Learned estimates of DFT results for real and hypothetical materials (not calculations):

ML-r²SCAN gives As2 Ca2 Ge1 in Cmc21 (remark: without LO-TO splitting) a highest phonon wavenumber at q = 0 (without LO–TO splitting) of 260 1/cm.

ML-r²SCAN predicts that Cs1 O5 Sc3 in Pmmm (remark: without LO-TO splitting) has a highest phonon wavenumber at q = 0 (without LO–TO splitting) of 724 1/cm.

ML-r²SCAN+U predicts that Ca2 Cr4 Mg3 O17 Si3 in C2/c (remark: without LO-TO splitting) has a highest phonon wavenumber at q = 0 (without LO–TO splitting) of 1012 1/cm.

ML-r²SCAN+U predicts that Mn1 O14 Ti1 V4 in Cm (remark: without LO-TO splitting) has a highest phonon wavenumber at q = 0 (without LO–TO splitting) of 1032 1/cm.

ML-r²SCAN+rVV10 gives CsIn4AgSn2Se7 in P-1 (remark: without LO-TO splitting) a highest phonon wavenumber at q = 0 (without LO–TO splitting) of 205 1/cm.

ML-r²SCAN predicts that B4 Hg3 Ti3 in P-3m1 (remark: without LO-TO splitting) has a highest phonon wavenumber at q = 0 (without LO–TO splitting) of 771 1/cm.

ML-HSE gives KBiTeS in P21/m (remark: without LO-TO splitting) a highest phonon wavenumber at q = 0 (without LO–TO splitting) of 244 1/cm.

ML-r²SCAN predicts that F3 Li1 Zn1 in Cmcm (remark: without LO-TO splitting) has a highest phonon wavenumber at q = 0 (without LO–TO splitting) of 511 1/cm.

ML-r²SCAN predicts that Cu2Si5HgSe9S in Cm (remark: without LO-TO splitting) has a highest phonon wavenumber at q = 0 (without LO–TO splitting) of 524 1/cm.

ML-r²SCANh gives Mo1 O5 Zn2 in Ama2 (remark: without LO-TO splitting) a highest phonon wavenumber at q = 0 (without LO–TO splitting) of 971 1/cm.

ML-r²SCAN predicts that Ba5 F17 Nb1 Sn1 in C2/c (remark: without LO-TO splitting) has a highest phonon wavenumber at q = 0 (without LO–TO splitting) of 529 1/cm.

ML-r²SCAN predicts that Cu1 La1 Nb2 O7 in I-4m2 (remark: without LO-TO splitting) has a highest phonon wavenumber at q = 0 (without LO–TO splitting) of 857 1/cm.

ML-r²SCAN predicts that Ba7 Nb4 O21 Ti2 in R-3m (remark: without LO-TO splitting) has a highest phonon wavenumber at q = 0 (without LO–TO splitting) of 841 1/cm.

ML-r²SCAN+rVV10 predicts that Rb3 Se6 Si2 Te2 V1 in P-1 (remark: without LO-TO splitting) has a highest phonon wavenumber at q = 0 (without LO–TO splitting) of 488 1/cm.

ML-r²SCAN+rVV10 gives Ba4 S2 Se1 Te1 in P2/m (remark: without LO-TO splitting) a highest phonon wavenumber at q = 0 (without LO–TO splitting) of 194 1/cm.

ML-r²SCAN predicts that C7 In2 Nb13 Ti6 in Pca21 (remark: without LO-TO splitting) has a highest phonon wavenumber at q = 0 (without LO–TO splitting) of 657 1/cm.